# Properties predicted by machine learning for materials that may not exist (not calculations)

Compound, Space group, Case, Method, Remark, Result
Mo3W2Ca3N10, "R3m, no. 160", temperature: 300, ML-r2SCAN, -, "average LTC at 300 K excluding isotope scattering, from r2SCAN Boltzmann transport calculations 35 W/m·K"
CoFe2Si3, "Cmmm, no. 65", -, ML-r2SCAN, -, bulk modulus B_0 238 GPa
GaSb, "F-43m, no. 216", "neutral vacant Sb site (Va_Sb), in the antimony-rich limit", ML-r2SCAN+rVV10, -, formation energy E_f 3.3 eV
R32 Ni3Se2(10-11) grown on P21/c Ba3As14(010), -, -, ML-r2SCAN+rVV10, this method failed a lab check, work of separation 0.6 J m-2
Ni12Cr3Ti, "P4/mmm, no. 123", -, ML-r2SCAN, -, bulk modulus B_0 203 GPa
S4P, "I41/a, no. 88", -, ML-r2SCAN, -, E_f -0.1 eV/atom
bilayer CoNiS4, -, -, ML-r2SCAN+rVV10, this method failed a lab check, work of separation 0.79 J m-2
Cs2GeTe3, C2/m, "Ge and Cs on each other's sites, charge: 0", ML-r2SCAN, -, energy cost of swapping two nearby atoms 2.0 eV
amorphous Sc64Ga36 oxynitride with 20% N, -, -, ML-r2SCAN, a learned potential made the glass, estimated E_g (with band tails) 3.0 eV
amorphous Sb64Ta25Ti11 oxynitride with 19% N, -, -, ML-r2SCAN, a learned potential made the glass, per-atom formation energy -1.9 eV/atom
Bi7TbLa7IO32, "P1, no. 1", -, ML-r2SCAN+U and HSE06, -, static dielectric constant 18
HgS, F-43m, O on S's site, ML-HSE06, further charges may be stable, trap level E_t − E_v (0/+1) 0.2 eV
ScIr2/InGaP2(110), -, -, ML-r2SCAN, -, interface energy 0.1 J m-2
In2Y2La, "P4/mbm, no. 127", (221) surface, ML-RPBE, -, surface energy γ 0.8 J m-2
melt-quenched amorphous Se75Te21Mg4, -, -, ML-r2SCAN+rVV10, a learned potential made the glass, tensile modulus 15 GPa
MnCs2PO3Cl4, "P21/c, no. 14", -, ML-r2SCAN+U, -, hole effective mass 10 m_0
K0.5Ag0.5TaO3–LaScO3 heterointerface (substrate: BaSnO3(001)), -, -, an ML model of a dielectric-dependent hybrid+SOC, this method failed a lab check, barrier height for holes going from K0.5Ag0.5TaO3 to LaScO3 0.3 eV
In0.3125Ga0.6875As–AlAs0.5Sb0.5 heterointerface (substrate: GaSb(001)), -, -, ML-HSE06+SOC, this method failed a lab check, barrier height for electrons going from In0.3125Ga0.6875As to AlAs0.5Sb0.5 1.0 eV
Cu(001) in contact with Ti2N(101), -, -, ML-r2SCAN+rVV10, this method failed a lab check, work of separation 2.9 J m-2
Al3Mn4Sb, "P4/nmm, no. 129", -, ML-r2SCAN, -, resistivity ρ at 300 K 46 micro-ohm cm
Cu2Sc2La4Se5S5, "P-1, no. 2", -, ML-r2SCAN, -, static dielectric constant 20
amorphous Ti67Ta15Ba13Nb5 oxide, -, -, ML-r2SCAN+rVV10, a learned potential made the glass, mass density 4.9 g/cc
SrHgSe2, "C2/m, no. 12", calculated at 300 K, ML-r2SCAN, -, k_L (no isotope scattering) 1.7 W/m·K
stillwellite-type SrBAsO5, -, -, ML-r2SCAN, -, bulk modulus B_0 96 GPa
Si0.6Hf0.4O1.71N0.19/MoSe2 monolayer, -, -, ML-r2SCAN with hybrid band edges, a learned potential made the glass; this method failed a lab check, conduction band discontinuity (Si0.6Hf0.4O1.71N0.19 relative to MoSe2) 2.1 eV
Sc solute in Al at 850 K, -, -, ML-r2SCAN, -, grain-boundary segregation free energy ΔG_seg -0.4 eV
In0.6875Al0.3125As0.3125Sb0.6875–InAs0.5625P0.1875Sb0.25 heterointerface (substrate: GaSb(001)), -, -, ML-HSE06+SOC, this method failed a lab check, barrier height for holes going from In0.6875Al0.3125As0.3125Sb0.6875 to InAs0.5625P0.1875Sb0.25 0.3 eV
Ba0.5Ca0.5GeO3–AgTaO3 heterointerface (substrate: SrTiO3(001)), -, -, an ML model of a dielectric-dependent hybrid+SOC, this method failed a lab check, barrier height for electrons going from Ba0.5Ca0.5GeO3 to AgTaO3 1.7 eV
In0.5Al0.25Ga0.25As/AlAs0.25Sb0.75 on In0.9375Ga0.0625P(001), -, -, ML-HSE06+SOC, this method failed a lab check, barrier height for electrons going from In0.5Al0.25Ga0.25As to AlAs0.25Sb0.75 0.6 eV
β-In0.25Ga1.75O3/β-Al0.75Ga1.25O3 on β-Ga2O3(010), -, -, an ML model of a dielectric-dependent hybrid+SOC, this method failed a lab check, barrier height for electrons going from β-In0.25Ga1.75O3 to β-Al0.75Ga1.25O3 1.0 eV
PaLaBa2S6, "P21/c, no. 14", -, ML-r2SCAN+rVV10, -, m_e* 20 m_0
AuLaAsO, "P4/nmm, no. 129", -, ML-r2SCAN+U, -, G 30 GPa